Properties predicted by machine learning for materials that may not exist.

| Compound | Space group | System | Functional | Isotopically pure lattice thermal conductivity [W/m-K] |
|---|---|---|---|---|
| rhombohedral BiIn2NiO6 | R3, no. 146 | for T = 300 K | ML-r2SCAN+U | 4.8 |